| compound | space group | theory | low-frequency dielectric constant |
|---|---|---|---|
| rhombohedral potassium dysprosium selenide (KDySe2) | No. 166 | ML-r²SCAN and r²SCAN+rVV10 | 11 |
| tetragonal potassium beryllium tin telluride (K2BeSnTe4) | No. 121 | ML-r²SCAN and r²SCAN+rVV10 | 10 |
| rhombohedral yttrium gallium oxide (YGaO3) | No. 167 | ML-r²SCAN+U, with HSE06's ε∞ | 32 |
| orthorhombic sodium gadolinium titanium oxide (NaGdTiO4) | No. 57 | ML-r²SCAN+U and HSE06 | 29 |